ML-r2SCAN with HSE06 band edges predicts that LaCu2 on top of 4H-SiC(0001) (remark: this method failed a lab check) has a p-type barrier height of 1.91 eV.

ML-r2SCAN with HSE06 band edges gives Mo2N on top of ZnS(001) (remark: this method failed a lab check) a p-type barrier height of 2.08 eV.

ML-r2SCAN with HSE06 band edges predicts that YCu2 on top of GaP(110) (remark: this method failed a lab check) has a p-type barrier height of 1.12 eV.

ML-r2SCAN with HSE06 band edges predicts that TiCu2Al on top of 6H-SiC(0001) (remark: this method failed a lab check) has a p-type barrier height of 1.98 eV.